# Machine-learning estimates for real and hypothetical materials (not first-principles results)

When TiSi deposited on a-ZrO2 is calculated with ML-DFT-r2SCAN (remark: a learned potential made the glass), the unrelaxed W_sep is 2.46 J/m². We ran ML-DFT-r2SCAN on SbMn deposited on a-ZrO2, with 7 interfacial O atoms per nm² (remark: a learned potential made the glass) and found that its unrelaxed W_sep is 2.35 J/m². We ran ML-DFT-r2SCAN on crystalline MoPd deposited on a-HfO2 (remark: a learned potential made the glass) and found that its unrelaxed W_sep is 2.23 J/m². We ran ML-DFT-r2SCAN on NbTa deposited on a-HfO2 (remark: a learned potential made the glass) and found that its unrelaxed W_sep is 3.24 J/m². When crystalline Zr3MoN4 deposited on a-SiO2 is calculated with ML-DFT-r2SCAN (remark: a learned potential made the glass), the unrelaxed W_sep is 1.33 J/m². We ran ML-DFT-r2SCAN on crystalline Tc3Ta deposited on a-Al2O3 (remark: a learned potential made the glass) and found that its unrelaxed W_sep is 2.53 J/m². We ran ML-DFT-r2SCAN on crystalline NbN deposited on a-SiO2 (remark: a learned potential made the glass) and found that its unrelaxed W_sep is 1.10 J/m². We ran ML-DFT-r2SCAN on crystalline ReTa deposited on a-HfO2, with 7 interfacial O atoms per nm² (remark: a learned potential made the glass) and found that its unrelaxed W_sep is 2.97 J/m². When crystalline Ir3Pd deposited on a-HfO2 is calculated with ML-DFT-r2SCAN (remark: a learned potential made the glass), the unrelaxed W_sep is 1.34 J/m². When crystalline CuNi deposited on a-Al2O3 is calculated with ML-DFT-r2SCAN (remark: a learned potential made the glass), the unrelaxed W_sep is 1.09 J/m². We ran ML-DFT-r2SCAN on WPb deposited on a-SiO2 (remark: a learned potential made the glass) and found that its unrelaxed W_sep is 0.11 J/m². We ran ML-DFT-r2SCAN on MgSi deposited on a-SiO2 (remark: a learned potential made the glass) and found that its unrelaxed W_sep is 1.41 J/m². We ran ML-DFT-r2SCAN on Ir3Cd deposited on a-ZrO2 (remark: a learned potential made the glass) and found that its unrelaxed W_sep is 1.27 J/m². We ran ML-DFT-r2SCAN on Ba3Ta deposited on a-Al2O3 (remark: a learned potential made the glass) and found that its unrelaxed W_sep is 2.45 J/m². When crystalline ScTa deposited on a-ZrO2 is calculated with ML-DFT-r2SCAN (remark: a learned potential made the glass), the unrelaxed W_sep is 4.66 J/m². When Zr3Ir deposited on a-HfSiO4, with 4.5 interfacial O atoms per nm² is calculated with ML-DFT-r2SCAN (remark: a learned potential made the glass), the unrelaxed W_sep is 2.49 J/m².